Machine-learning estimates, not calculations

When I4/mmm Gd2BiO2(103) on Pm-3m LaZn(110) is calculated with ML-estimated r²SCAN+rVV10, the work of separation (WoS) is 1.67 J/m^2.